Rough figures, taken from calculations and perturbed at random.

We report the approximate r2SCAN shift of the band offsets (Ge less Si0.25Ge0.75) for the Ge/Si0.25Ge0.75(001) heterojunction with an interfacial Ge or Si atom replaced by C (0.79×10¹⁴ per cm²) (remark: the alloy is an ordered stand-in) as about 0.01 eV.
For phosphorus occupying the arsenic site at the boundary between the Al0.25Ga0.75As layer and the underlying GaAs(001) (1.56×10¹⁴ per cm²), approximate HSE06 gives the shift of the band offsets (Al0.25Ga0.75As less GaAs) as 0.01 eV.
When bismuth substituted for arsenic or phosphorus at the interface between In0.5Al0.5As and the InP(001) substrate (1.43×10¹⁴ per cm²) is treated with approximate r2SCAN, the shift of the band offsets (In0.5Al0.5As less InP) is about 0.01 eV.
With exchange and correlation described by approximate HSE06, the shift of the band offsets (AlAs less GaAs) for an interstitial hydrogen atom at the interface of AlAs grown on (001)-oriented GaAs (1.56×10¹⁴ per cm²) (remark: a nearly equal site gives another shift) is -0.08 eV.
The shift of the band offsets (Al0.25Ga0.75As less GaAs) for iron substituted for aluminum or gallium at the interface between Al0.25Ga0.75As and the GaAs(001) substrate (1.56×10¹⁴ per cm²), according to approximate HSE06, is 0.00 eV.
Here the shift of the band offsets (Al0.5Ga0.5As less GaAs) for indium substituted for aluminum or gallium at the interface between Al0.5Ga0.5As and the GaAs(001) substrate (1.56×10¹⁴ per cm²) is given by approximate HSE06 as about 0.0 eV.
The approximate r2SCAN value of the shift of the band offsets (Ge less Si) for interstitial oxygen at the interface of germanium grown on (110)-oriented silicon (1.59×10¹⁴ per cm²) is 0.00 eV.
Q: What is the approximate r2SCAN shift of the band offsets (GaAs less Ge) for GaAs on Ge(001) with C incorporated on Ge sites at the interface (0.78×10¹⁴ per cm²)? A: about 0.0 eV.
The approximate HSE06 number for the shift of the band offsets (In0.5Ga0.5As less InP) of boron substituted for gallium or indium at the interface between In0.5Ga0.5As and the InP(001) substrate (1.43×10¹⁴ per cm²) is about 0.00 eV.
Estimated shift of the band offsets (In0.25Ga0.75As less GaAs) for bismuth occupying the arsenic site at the boundary between the In0.25Ga0.75As layer and the underlying GaAs(001) (1.56×10¹⁴ per cm²) (approximate r2SCAN): about 0.0 eV.
